{"compound": "rhombohedral SrMg3Ir8", "space_group": "R3m", "method": "ML-r²SCAN", "elastic constant (C44) [GPa]": 62.4}
{"compound": "triclinic C13H11ClO4", "space_group": "P-1", "method": "ML-r2SCAN+rVV10", "elastic constant (C44) [GPa]": 6.3}
{"compound": "monoclinic Sr3Ge2P4", "space_group": "P2_1/c", "method": "ML-r2SCAN+rVV10", "elastic constant (C44) [GPa]": 40.6}
{"compound": "monoclinic Si2Sb2As6Pt3", "space_group": "Cm", "method": "ML-r2SCAN+rVV10", "elastic constant (C44) [GPa]": 60.3}
{"compound": "rhombohedral MgAl2TiO6", "space_group": "R3", "method": "ML-r2SCAN+U", "elastic constant (C44) [GPa]": 108.1}
{"compound": "rhombohedral BaV4HgSb4", "space_group": "R-3m", "method": "ML-r²SCAN", "elastic constant (C44) [GPa]": 27.4}
{"compound": "orthorhombic MgNiGe2", "space_group": "Cmcm", "method": "ML-r²SCAN", "elastic constant (C44) [GPa]": 34.5}
{"compound": "tetragonal Au2Zr", "space_group": "I4/mmm", "method": "ML-r²SCAN", "elastic constant (C44) [GPa]": 49.7}
{"compound": "monoclinic Ta2YCo8Al", "space_group": "Cm", "method": "ML-r²SCAN", "elastic constant (C44) [GPa]": 61.0}
{"compound": "hexagonal Mg6AgGe2", "space_group": "P-62m", "method": "ML-r²SCAN", "elastic constant (C44) [GPa]": 30.9}
{"compound": "Ba2MgZn3Sb4", "space_group": "P3m1", "method": "ML-r2SCAN+rVV10", "elastic constant (C44) [GPa]": 22.4}
{"compound": "tetragonal RaBe2P2", "space_group": "I4/mmm", "method": "ML-r²SCAN", "elastic constant (C44) [GPa]": 33.8}
{"compound": "Yb6Ga7CuRh4", "space_group": "P-1", "method": "ML-r²SCAN", "elastic constant (C44) [GPa]": 44.5}
{"compound": "tetragonal MgTa16Si7", "space_group": "I4/mmm", "method": "ML-r²SCAN", "elastic constant (C44) [GPa]": 105.0}
{"compound": "tetragonal HoOI", "space_group": "P4/nmm", "method": "ML-r2SCAN+rVV10", "elastic constant (C44) [GPa]": 10.8}
{"compound": "tetragonal Mg5Ni2O8", "space_group": "I4/mmm", "method": "ML-r2SCAN+U", "elastic constant (C44) [GPa]": 113.7}
{"compound": "tetragonal SrGe2P2", "space_group": "P4_2mc", "method": "ML-r²SCAN", "elastic constant (C44) [GPa]": 30.8}
{"compound": "Li6TiTeSe8S4", "space_group": "C2", "method": "ML-r2SCAN+rVV10", "elastic constant (C44) [GPa]": 14.1}
{"compound": "hexagonal AcTa7Nb5SiPd", "space_group": "P6_3/mmc", "method": "ML-r²SCAN", "elastic constant (C44) [GPa]": 52.4}
{"compound": "Zr2RhSc7", "space_group": "P-4m2", "method": "ML-r²SCAN", "elastic constant (C44) [GPa]": 36.9}
{"compound": "orthorhombic SmFe7B4Pt3C", "space_group": "Pbam", "method": "ML-r²SCAN", "elastic constant (C44) [GPa]": 99.2}
{"compound": "Ti2IrZn3", "space_group": "P63/mmc", "method": "ML-r²SCAN", "elastic constant (C44) [GPa]": 67.9}
{"compound": "hexagonal Bi2V3S8", "space_group": "P6_3mc", "method": "ML-r2SCAN+U", "elastic constant (C44) [GPa]": 17.1}
{"compound": "orthorhombic Hf2Ti6Ga12Ni3Ir", "space_group": "Pmm2", "method": "ML-r²SCAN", "elastic constant (C44) [GPa]": 73.7}